Calculated results with some random noise added

approximate HSE06 predicts that the Si-on-Hf substitution paired with a single Zr atom replacing Hf at nearest-neighbour distance in ferroelectric orthorhombic HfO2 has a defect-pair binding energy for Si_Hf(0) + Zr_Hf(0) → Si_Hf–Zr_Hf(0) of -0.64 eV.